Estimates for ideal, clean interfaces

P6322 Ni3N(10-11) on P63/mmc Co(10-11) by ML-estimated r²SCAN+rVV10 -> interfacial work of separation 4 J m-2